Machine-learning estimates, not calculations

estimated r2SCAN+rVV10 run on InN(112̄0) [P6₃mc] with a ZrB₂(112̄0) [P6/mmm] overlayer (remark: this method failed a lab check: work of separation) finished: work of interfacial separation = 3.26 J/m²
estimated r2SCAN+rVV10 run on Ni₃Sn₄(100) [C2/m] with a NbB₂(101̄1) [P6/mmm] overlayer finished: work of interfacial separation = 2.72 J/m²
estimated r2SCAN+rVV10 run on P63/mmc Zr(0001) on Im-3m Nb(100) finished: work of interfacial separation = 3.88 J/m²
estimated r2SCAN+rVV10 run on Ni₃Sn₄(100) [C2/m] with a NbO(100) [Pm3̄m] overlayer finished: work of interfacial separation = 3.26 J/m²
estimated r2SCAN+rVV10 run on CdTe(110) [F4̄3m] with a Co₂MnSi(110) [Fm3̄m] overlayer (remark: this method failed a lab check: work of separation) finished: work of interfacial separation = 1.3 J/m²
estimated r2SCAN+rVV10 run on P-3m1 Ti2O(0001) on Im-3m W(111) finished: work of interfacial separation = 5.6 J/m²
estimated r2SCAN+rVV10 run on ZnF₂(110) [P4₂/mnm] with a TaO₂(101) [P4₂/mnm] overlayer (remark: this method failed a lab check: work of separation) finished: work of interfacial separation = 1.63 J/m²
estimated r2SCAN+rVV10 run on MoSi₂(001) [I4/mmm] with an In(101) [I4/mmm] overlayer finished: work of interfacial separation = 1.54 J/m²
estimated r2SCAN+rVV10 run on Mg(0001)/ReB₂(112̄0) (rhenium diboride structure) interface (remark: this method has passed no lab check, and failed one on pairs that react) finished: work of separation (WoS) = 2.97 J/m²
estimated r2SCAN+rVV10 run on La(111)/V-ended V₃Si(001) (A15 structure) interface (remark: this method has passed no lab check, and failed one on pairs that react) finished: work of separation (WoS) = 2.85 J/m²
estimated r2SCAN+rVV10 run on CaSb₂O₆(101̄2) [P3̄1m] with a Cu₃Al(001) [Pmmn] overlayer (remark: this method failed a lab check: work of separation) finished: work of interfacial separation = 2.1 J/m²
estimated r2SCAN+rVV10 run on Fd-3m Ge(111) on Fm-3m Li3Sb(111) finished: work of interfacial separation = 1.08 J/m²
estimated r2SCAN+rVV10 run on Rh(001)/ZrSi(210) (FeB structure) interface (remark: this method has passed no lab check, and failed one on pairs that react) finished: work of separation (WoS) = 5.04 J/m²
estimated r2SCAN+rVV10 run on GdNbO₄(110) [C2/c] with a CuAlS₂(101) [I4̄2d] overlayer finished: work of interfacial separation = 1.32 J/m²
estimated r2SCAN+rVV10 run on R-3m Y2C(0001) on Pnma Nb2C(201) finished: work of interfacial separation = 2.8 J/m²
estimated r2SCAN+rVV10 run on GdScO₃(100) [Pnma] with a CuBSe₂(101) [I4̄2d] overlayer finished: work of interfacial separation = 1.24 J/m²